crystal  symmetry  theory  result
SrMgS₂ (101) surface  Pnma  ML-r2SCAN meta-GGA  E_vac − E_VBM 4.99 eV
Y₃Cu₂Zn  P4/mmm  ML-r2SCAN meta-GGA  enthalpy of formation -0.27 eV atom⁻¹
Tb₃Al₂₆In₆Pd₁₄Au₉  Amm2  ML-r2SCAN meta-GGA  plasma energy 3.90 eV
InH12Pb2N4Cl5  R3m  ML-r2SCAN+rVV10  m_h 1.11 mₑ